The numbers that follow are not calculations or measurements: all are machine-learned estimates of what the specified method would give. Some random noise has been added.

Checked the ML-HSE06 hybrid DFT association energy (neutral defects, positive means attraction) for the nickel-molybdenum pair (Ni_i–Mo_i) in tungstenite (WS2) (P6_3/mmc) and got 1.2 eV.
The pairing energy for neutral pair from neutral constituents (positive means attraction) for Ag on Sc's site next to interstitial Cu in cubic Sc2O3 (Ia-3), according to ML-HSE06 hybrid DFT, is 5.76 eV.
Our ML-r2SCAN meta-GGA estimate of the work of separation (relaxed separated slabs minus the joined interface, per unit area, with the impurity on its preferred side) for Ni(111) in contact with PtCoO2(01-12) across an interface containing 2.9 atoms of sulfur per square nanometre (remark: not checked against measurements) is about 1.2 J/m^2.
Our ML-HSE06 hybrid DFT estimate of the pair binding energy (energy of the isolated neutral defects minus that of the neutral pair) for the Ni_Mo substitutional defect directly beside an extra zinc atom on the monolayer in 1L-MoSe2 is about 2.8 eV.
Checked the ML-r2SCAN meta-GGA interfacial segregation energy (energy at the preferred interface site, taking the semiconductor interior as zero) for the VP4 (relaxed from COD 1536132)/SiGe(100) heterointerface hosting carbon on the Si sublattice (remark: an idealized interface) and got -1.0 eV.
This section concerns the Na(Zr)-Be(Si) associate in zircon-type ZrSiO4, whose E_bind for neutral defects (> 0 is attractive) in ML-HSE06 hybrid DFT is 1.08 eV.
If ML-r2SCAN meta-GGA is used for Gd5Si3 (relaxed from COD 1533596) on Ge(111) with iron at an interstitial site at the interface (remark: an idealized interface), the resulting dopant segregation energy (best interface site relative to the semiconductor interior, negative if the interface is preferred) is -3.72 eV.
